Surrogate-model predictions

CaF2 (Fm-3m), Se_int [0], fluorite-type by surrogate HSE06 => migration barrier 0.81 eV
θ-Al2O3, Ru atom at an interstitial site in the +4 charge state by surrogate HSE06 => energy barrier for diffusion (excluding formation) 1.86 eV